{"formula": "Tc2TlY3(0001) surface", "sg": "P-3m1, no. 164", "xc": "ML-r2SCAN", "γ_surf [J/m²]": 1.13}